Throughout this document, values are a machine-learned model's estimates of what the named functional would produce, not calculations or measurements. Some random noise has been added.

For the binding energy for neutral pair from neutral constituents (positive = bound) of a S_Si-Li_Ge pair in zincblende Si0.5Ge0.5 (compositionally ordered alloy), estimated DFT-HSE06 yields about 3.41 eV.
The pairing energy for neutral defects (energy released on pairing) that estimated DFT-HSE06 assigns to a pair made of Cu incorporated on the Si sublattice and N at an interstitial site (Cu_Si–Nᵢ) in zinc-blende SiGe (F4̄3m, cubic, an ordered alloy) is 1.0 eV.
Checked the estimated DFT-HSE06 Eb (energy cost of separating the pair) for neutral pair from neutral constituents for a pair made of a B substitutional and a vanadium substitutional in α-Ge and got about 0.7 eV.
For the binding energy (neutral defects, isolated defects minus complex) for Ti on Si's site next to interstitial Mn in diamond cubic Si (Fd-3m), the estimated DFT-HSE06 value is 1.6 eV.
Turning to Cr_i–N_Ge in α-Ge, the estimated DFT-HSE06 E_bind (isolated defects minus complex) for neutral pair from neutral constituents amounts to about 3.1 eV.
Property: interstitial detachment energy (cost of moving the added interstitial far from the cluster, all species neutral); system: the defect in Si made by adding an extra silver atom between lattice sites to a vacancy with one As on neighbouring lattice sites; estimated DFT-HSE06 value: 4.3 eV.
Note that the estimated DFT-HSE06 pairing energy (energy released on pairing) for neutral pair from neutral constituents for a manganese–iron defect pair (Mn<sub>i</sub>–Fe<sub>Si</sub>) in zinc-blende SiGe (ordered alloy structure) is 2.24 eV.
